Machine-learning estimates, not calculations

[ML-HSE06] HfO2 [Pca21], nearest-neighbor pair of a N atom at an interstitial site and a Mn_Hf substitution (remark: shallow levels aren't counted): transition level for +2/+1 relative to the VBM = 1.76 eV
[ML-estimated HSE06] beta-Si3N4, nearest-neighbour configuration of substitutional S on the N site and H at an interstitial site (remark: shallow levels aren't counted): energy of the 0/-2 transition above the valence band top = 5.2 eV
[estimated HSE06] 2H-MoS2, Br substituting for S next to Ga in place of one Mo atom (remark: shallow levels aren't counted): transition level above valence band (-1/-2) = 0.71 eV
[ML-HSE06] crystalline InGaZnO4, with Ga and Zn ordered in rows, Sr substituting for In and Be substituting for Ga on neighbouring sites (remark: shallow levels aren't counted): thermodynamic -1/-2 level above the valence band = 1.34 eV
[ML-HSE06] wurtzite AlN [P63mc], one Ti atom in place of a host Al atom as a nearest neighbour of substitutional Mn on the Al site (remark: shallow levels aren't counted): ε(+1/0) above the valence band maximum = 1.69 eV
[ML-HSE06] α-Al2O3 [R-3c], P_Al-Li_i complex (remark: shallow levels aren't counted): +3/+1 level, VBM-referenced = 4.26 eV
[estimated HSE06] diamond, nearest-neighbor pair of a vacancy on the C site and Cd at a C site (remark: shallow levels aren't counted): 0/-1 ionization level above the VBM = 1.95 eV
[ML-HSE06] α-quartz SiO2, Li_Si-N_O pair (remark: shallow levels aren't counted): -2/-3 charge-state transition energy above the VBM = 5.76 eV